Estimated by a model fitted to DFT

crystal & case & theory & association energy for neutral pair from neutral constituents (isolated defects minus complex) [eV] \\
\hline
ZnO & substitutional hafnium impurity at the zinc site neighboring interstitial iron & ML-HSE06 & 0.04 \\